Task: estimate the ML-r2SCAN result for the Pd5B2/AlGaN2(10-10) interface.
Answer: interfacial energy 1.52 J m-2

Task: estimate the ML-r2SCAN result for the MgPd/AlGaN2(0001) interface.
Answer: interfacial energy 1.49 J m-2

Q: What does ML-r2SCAN give for CuGa2 on ZnS(110)?
A: The interfacial energy is 0.68 J m-2.

Task: estimate the ML-r2SCAN result for the IrO2/c-BN(110) interface.
Answer: interfacial energy -0.75 J m-2

Task: estimate the ML-r2SCAN result for the Mo3S4/H-terminated diamond(110) interface.
Answer: interfacial energy 0.14 J m-2

Task: estimate the ML-r2SCAN result for the HfW2/β-Ga2O3(001) interface.
Answer: interfacial energy -1.77 J m-2

Task: estimate the ML-r2SCAN result for the Sc5Pb3/SiGe(110) interface.
Answer: interfacial energy -0.36 J m-2

Q: What does ML-r2SCAN give for the Fe3Ga/AlGaN2(000-1) interface?
A: The interfacial energy is 2.71 J m-2.

Q: What does ML-r2SCAN give for the YSn3/ZnSe(110) interface?
A: The interfacial energy is -0.30 J m-2.

Q: What does ML-r2SCAN give for the Mg2Y/GaN(0001) interface?
A: The interfacial energy is -0.78 J m-2.

Task: estimate the ML-r2SCAN result for the Zr2Cu/Ge(110) interface.
Answer: interfacial energy -1.10 J m-2

Q: What does ML-r2SCAN give for the Nb3Au2/AlN(000-1) interface?
A: The interfacial energy is 2.13 J m-2.

Task: estimate the ML-r2SCAN result for the YIr2/AlGaN2(0001) interface.
Answer: interfacial energy 1.09 J m-2

Task: estimate the ML-r2SCAN result for the YB2/β-Ga2O3(100) interface.
Answer: interfacial energy -2.74 J m-2

Task: estimate the ML-r2SCAN result for ScCo on diamond(001).
Answer: interfacial energy 3.01 J m-2

Q: What does ML-r2SCAN give for the TaPt2/ZnS(110) interface?
A: The interfacial energy is 1.52 J m-2.

Task: estimate the ML-r2SCAN result for the Zr5Te4/6H-SiC(000-1) interface.
Answer: interfacial energy 1.72 J m-2

Task: estimate the ML-r2SCAN result for Nb3Ga2 on 6H-SiC(000-1).
Answer: interfacial energy 2.22 J m-2

Task: estimate the ML-r2SCAN result for TiRh3 on AlSb(110).
Answer: interfacial energy 0.03 J m-2

Q: What does ML-r2SCAN give for the YAs/BP(001) interface?
A: The interfacial energy is 1.29 J m-2.

Task: estimate the ML-r2SCAN result for the ZrB12/ZnTe(001) interface.
Answer: interfacial energy 1.54 J m-2

Task: estimate the ML-r2SCAN result for the NbC/InAlP2(001) interface.
Answer: interfacial energy 0.62 J m-2

Task: estimate the ML-r2SCAN result for the YH2/O-terminated diamond(001) interface.
Answer: interfacial energy -5.82 J m-2

Task: estimate the ML-r2SCAN result for Ti2Cu3 on AlN(0001).
Answer: interfacial energy 1.82 J m-2

Q: What does ML-r2SCAN give for the TiIr/GaN(000-1) interface?
A: The interfacial energy is 0.26 J m-2.

Task: estimate the ML-r2SCAN result for Ta5Si3 on β-Ga2O3(-201).
Answer: interfacial energy 0.28 J m-2

Task: estimate the ML-r2SCAN result for the NbS/Si(111) interface.
Answer: interfacial energy 0.41 J m-2

Q: What does ML-r2SCAN give for the Pd3B/ZnS(001) interface?
A: The interfacial energy is 1.03 J m-2.

Q: What does ML-r2SCAN give for the ErSi/AlP(001) interface?
A: The interfacial energy is 0.04 J m-2.

Q: What does ML-r2SCAN give for W5Si3 on c-BN(110)?
A: The interfacial energy is 3.94 J m-2.

Task: estimate the ML-r2SCAN result for NbCr2 on AlGaN2(10-10).
Answer: interfacial energy 1.40 J m-2

Q: What does ML-r2SCAN give for the LaPd3/GaN(0001) interface?
A: The interfacial energy is 1.18 J m-2.